Estimates for ideal, clean interfaces

According to estimated r²SCAN+rVV10, hexagonal Hf(0001) grown on delafossite PtCoO₂(0001) has a work of separation W_sep of 7.49 J/m².
According to estimated r²SCAN+rVV10, P4/mmm CoPt(001) on Pm-3m ScRh3(110) has a work of separation W_sep of 4.55 J/m².
At the estimated r²SCAN+rVV10 level, ζ-Fe2N-type W₂C(010) grown on cubic PtSn₂(111) shows a work of separation W_sep of 2.62 J/m².
According to estimated r²SCAN+rVV10, cubic Nb₃Sn(110) grown on cubic TbHg(100) has a work of separation W_sep of 3.3 J/m².
At the estimated r²SCAN+rVV10 level, monoclinic As₂Te₃(100) grown on rhombohedral CdCl₂(0001) shows a work of separation W_sep of 0.15 J/m².
According to estimated r²SCAN+rVV10, tetragonal CuAlS₂(110) grown on spinel MgSc₂S₄(110) has a work of separation W_sep of 0.72 J/m².
According to estimated r²SCAN+rVV10, WSi₂(101) covered by Cd(0001) (remark: this method has passed no lab check, and failed one on pairs that react) has a work of separation W_sep of 1.51 J/m².
According to estimated r²SCAN+rVV10, P-Ti₃AlC(111) grown on face-centered cubic Pt(111) has a work of separation W_sep of 5.95 J/m².
According to estimated r²SCAN+rVV10, L12 Ni₃Si(100) grown on orthorhombic CuSe₂(010) has a work of separation W_sep of 2.57 J/m².
According to estimated r²SCAN+rVV10, rhombohedral MoB₂(01-12) grown on body-centered cubic V(110) has a work of separation W_sep of 5.52 J/m².
At the estimated r²SCAN+rVV10 level, NbC(001) covered by Na(110) (remark: this method has passed no lab check, and failed one on pairs that react) shows a work of separation W_sep of 0.93 J/m².
According to estimated r²SCAN+rVV10, cubic Yb(100) grown on cubic RuSe₂(100) (remark: this method failed a lab check: work of separation) has a work of separation W_sep of 1.99 J/m².
At the estimated r²SCAN+rVV10 level, hexagonal Ru(10-11) grown on tetragonal CuAl₂(110) shows a work of separation W_sep of 5.12 J/m².
At the estimated r²SCAN+rVV10 level, polar orthorhombic hafnia-type ZrO₂(210) covered by Mg(0001) (remark: this method failed a lab check: a work of adhesion's change between two substrates) shows a work of separation W_sep of 1.14 J/m².
At the estimated r²SCAN+rVV10 level, ZrN(110) covered by Sr(111) (remark: this method has passed no lab check, and failed one on pairs that react) shows a work of separation W_sep of 1.94 J/m².
At the estimated r²SCAN+rVV10 level, tetragonal Zr₉S₂(101) grown on tetragonal BaTiO₃(210) (remark: this method failed a lab check: work of separation) shows a work of separation W_sep of 2.53 J/m².